Within ML-r2SCAN+rVV10, Pm-3n W(111) on P21/m Pt6Si5(001) is found to have a ΔΦ (W relative to Pt6Si5) of -0.71 eV.

Within ML-r2SCAN+rVV10, Cu(111) with a HoTl(110) overlayer, coincidence cell 4 is found to have a ΔΦ (HoTl relative to Cu) of -1.08 eV.

Pm-3m SrTl(110) on Pnma RhSi(010) was studied in ML-r2SCAN+rVV10, where its ΔΦ (SrTl relative to RhSi) equals -1.76 eV.

Within ML-r2SCAN+rVV10, Cu(100) with a TaP(001) overlayer is found to have a ΔΦ (TaP relative to Cu) of -0.08 eV.